## ZnPtTeO6 (P312)
ML-r2SCAN results
predicted band gap: 2.03 eV

## Lu3Sc9Te2O24 (Pm)
ML-r²SCAN, quasi-harmonic to first order results
mean linear thermal expansion at 300 K by r2SCAN: 6.7 10⁻⁶/K

## C8H13NO3 (P-1), at 300 K
ML-r2SCAN results
isotopically pure lattice thermal conductivity: 1.59 W/(m K)

## melt-quenched amorphous Al0.82Si0.18O1.32N0.18
ML-r²SCAN+rVV10 results
remark: a learned potential made the glass
formation energy: -2.91 eV/atom

## P-3m1 CaMg2N2 (0001) with an I4/mmm WSi2 (001) overlayer
ML-r²SCAN+rVV10 results
remark: this method failed a lab check
work of separation: 1.61 J/m²

## TaNbOs8 (110) surface (Amm2)
ML-rev-vdW-DF2 results
surface energy: 3.36 J/m2

## PdH deposited on AlN (000-1)
ML-r²SCAN with HSE06 band edges results
remark: this method failed a lab check
electron barrier: 2.50 eV

## SrYFe2Ge3B2 (I4/mmm)
ML-r2SCAN results
bulk modulus: 92 GPa